ZrBa₂O₄ (I4/mmm, no. 139) by ML-r2SCAN => bulk elastic modulus 116 GPa
Sc₄AsTe₂S (P2/m, no. 10) by ML-r2SCAN => bulk elastic modulus 80 GPa
Sn₂RuSc₃LaCa (Pbcm, no. 57) by ML-r2SCAN => bulk elastic modulus 63 GPa
LiHfNiAl (F-43m) by ML-r2SCAN => bulk elastic modulus 130 GPa
Rh₅Ag₂O₁₀ (P2₁/m, no. 11) by ML-r2SCAN => bulk elastic modulus 117 GPa
Hg3BeS4 (Pmn21) by ML-r2SCAN => bulk elastic modulus 66 GPa
Lu₆Ge₄O₁₇ (P2/c, no. 13) by ML-r2SCAN => bulk elastic modulus 125 GPa
Nb₂P (P6̄2m, no. 189) by ML-r2SCAN => bulk elastic modulus 214 GPa